Output of a DFT surrogate (not calculations).

Hg2CdZnSe4 in I-42m, no. 121 by ML-DFT-HSE06 => high-frequency dielectric constant ε∞ 7.97
Ra3AlHO4 in Pnma, no. 62 by ML-DFT-r2SCAN => high-frequency dielectric constant ε∞ 3.78
Pr2IrO5 in Cm, no. 8 by ML-DFT-HSE06 => high-frequency dielectric constant ε∞ 6.16
Sr2MoO4 in P4122 by ML-r²SCAN+U and HSE06 => high-frequency dielectric constant ε∞ 4.34
TlNaSn2Te3 in P6_3mc, no. 186 by ML-r²SCANh => high-frequency dielectric constant ε∞ 16.2
YInSe3 in Ama2, no. 40 by ML-r²SCAN and r²SCAN+rVV10 => high-frequency dielectric constant ε∞ 6.08
MgAlSiO4F in C2/c, no. 15 by ML-DFT-r2SCAN => high-frequency dielectric constant ε∞ 2.68
Mg2In2Se5 in Pm, no. 6 by ML-r²SCAN and r²SCAN+rVV10 => high-frequency dielectric constant ε∞ 5.91
Mg2V2O7 in P-1, no. 2 by ML-DFT-r2SCAN => r2SCAN electronic dielectric constant 3.92
AgV4O10 in Cm, no. 8 by ML-DFT-HSE06 => high-frequency dielectric constant ε∞ 6.17
Pt31WS32 in Imm2, no. 44 by ML-DFT-r2SCAN => r2SCAN electronic dielectric constant 13.2
pyrochlore Sm2Sn2O7 by ML-PBEsol+U => high-frequency dielectric constant ε∞ 4.38
Ag5S4I2Br in P-1, no. 2 by ML-HSEsol => high-frequency dielectric constant ε∞ 6.74
Pb2AtBr3 in P3m1, no. 156 by ML-DFT-r2SCAN => r2SCAN electronic dielectric constant 5.24
ZrTi11O24 in Cm, no. 8 by ML-DFT-r2SCAN => high-frequency dielectric constant ε∞ 5.87
ordered Ga0.8Al0.2N in P-4m2, no. 115 by ML-DFT-r2SCAN => r2SCAN electronic dielectric constant 5.20